{"formula": "tetragonal GaCuGeS4", "sg": "I-4", "xc": "ML-DFT (r2SCAN)", "average lattice thermal conductivity κ_L at 300 K without isotope scattering (Boltzmann transport equation, r2SCAN) [W m⁻¹ K⁻¹]": 11.3}
{"formula": "amorphous SiO2/HfO2 interface modified by an oxide layer of 75 at.% Dy and 25 at.% Ag on a cation basis", "xc": "ML-DFT (r2SCAN)", "remark": "a learned potential made the glass; this method failed a lab check; the HfO2 is largely crystalline", "change in threshold voltage [V]": -0.685}
{"formula": "hexagonal Pd5YSrP2", "sg": "P-6m2", "xc": "ML-DFT (r2SCAN)", "heat of formation [eV atom⁻¹]": -0.94}
{"formula": "trigonal PtIrCoO6", "sg": "P-31c", "xc": "ML-hybrid DFT (HSE06)", "estimated energy gap [eV]": 0.35}
{"formula": "cubic AlZrMgLi", "sg": "F-43m", "xc": "ML-DFT (r2SCAN)", "heat of formation [eV atom⁻¹]": -0.14}
{"formula": "GaAlP2", "sg": "Pna21", "xc": "ML-HSEsol", "remark": "without LO-TO splitting", "highest-frequency Γ mode without LO–TO splitting [cm^-1]": 448}
{"formula": "orthorhombic Zn3PdCa4", "sg": "Pmm2", "xc": "ML-DFT (r2SCAN)", "Drude plasma energy ħΩ_p [eV]": 4.24}
{"formula": "HfLa electrode on amorphous SiO2", "xc": "ML-DFT (r2SCAN)", "remark": "a learned potential made the glass", "ideal work of separation with unrelaxed surfaces [J m-2]": 2.49}
{"formula": "rhombohedral CrMn2GeS6", "sg": "R3", "xc": "ML-DFT (r2SCAN)", "estimated energy gap [eV]": 0.00}
{"formula": "Ge(100)–HfGa3 interface", "xc": "ML-DFT (r2SCAN)", "interface energy E_int [J m-2]": 0.98}
{"formula": "tetragonal Ti3Si", "sg": "P4_2/n", "case": "(201) slab", "xc": "ML-DFT (r2SCAN)", "work function [eV]": 3.83}
{"formula": "monoclinic RbCs2BAs2", "sg": "C2/m", "xc": "ML-r2SCAN+rVV10", "effective mass of electrons [m_0]": 0.60}